Estimates for ideal, clean interfaces

cubic TbHg(100) on a ZrSi2-type HfGe$_2$(010) substrate
functional: estimated r²SCAN+rVV10
work of separation: 3.12 J/m²

rhombohedral MgPSe$_3$(0001) on a phase III KNO$_3$(11$\bar{2}$0) substrate
functional: estimated r²SCAN+rVV10
work of separation: 0.21 J/m²

P21/c Co2Al9(001) on P4/mmm CuAu(001)
functional: estimated r²SCAN+rVV10
work of separation: 3.42 J/m²

fcc Al(111) on a tetragonal VNi$_3$(001) substrate
functional: estimated r²SCAN+rVV10
work of separation: 4.5 J/m²

trigonal Co$_2$AlSi$_2$(0001) on a rhombohedral Bi$_2$Te$_3$(0001) substrate
functional: estimated r²SCAN+rVV10
remark: this method failed a lab check: work of separation
work of separation: 0.45 J/m²

rhombohedral RbLuO$_2$(10$\bar{1}$4) on an orthorhombic KCuO$_2$(110) substrate
functional: estimated r²SCAN+rVV10
work of separation: 0.52 J/m²

tetragonal Mo$_3$B$_2$(201) on a cubic ScNiBi(110) substrate
functional: estimated r²SCAN+rVV10
remark: this method failed a lab check: work of separation
work of separation: 3.1 J/m²

Pb(111) on CeO2(111) (fluorite structure)
functional: estimated r²SCAN+rVV10
remark: this method failed a lab check: a work of adhesion's change between two substrates
work of separation: 0.69 J/m²

Pnma YF3(010) on P212121 Ag2SiO3(011)
functional: estimated r²SCAN+rVV10
work of separation: 0.74 J/m²

cubic Nb$_3$Sn(111) on a trigonal Ni$_2$In$_3$(0001) substrate
functional: estimated r²SCAN+rVV10
work of separation: 3.22 J/m²

cubic NbO(100) on a half-Heusler ThNiSn(100) substrate
functional: estimated r²SCAN+rVV10
remark: this method failed a lab check: work of separation
work of separation: 2.58 J/m²

hexagonal TiB$_2$(0001) on a rhombohedral InF$_3$(0001) substrate
functional: estimated r²SCAN+rVV10
remark: this method failed a lab check: work of separation
work of separation: 5.13 J/m²